Q: What does ML-r²SCAN give for Ba2MoO3F4 (space group Cc)?
A: The C66 is 29 GPa.

Task: estimate the ML-r2SCAN+rVV10 result for triclinic Ge₈H₅NO₂ (space group P1̄, #2).
Answer: C66 17 GPa